These calculated values have been blurred a little, so none is exact.

Checked the approximate HSE06 with spin–orbit coupling conduction band offset of the second layer with respect to the first layer for the HgMgS (Hg fraction 0.1875)/AlAsP (P fraction 0.75) interface on Ge(110) (remark: this method failed a lab check: barrier for electrons) and got about 0.12 eV.
The table lists the approximate HSE06 with spin–orbit coupling conduction band offset of the second layer with respect to the first layer for GaAs0.5625P0.4375/GaAs on GaAs(001) as -0.04 eV.
Modelling the In0.4375Al0.375Ga0.1875Sb/InGaSb (In fraction 0.875) interface on InSb(001) (remark: a layer has next to no gap) with approximate HSE06 with spin–orbit coupling, one finds that the conduction band offset of the second layer with respect to the first layer is -0.20 eV.
Our approximate HSE06 with spin–orbit coupling estimate of the conduction band offset of the second layer with respect to the first layer for the Al0.4375Ga0.5625As0.75P0.25/AlGaAs (Al fraction 0.5625) interface on GaAs(001) is 0.2 eV.
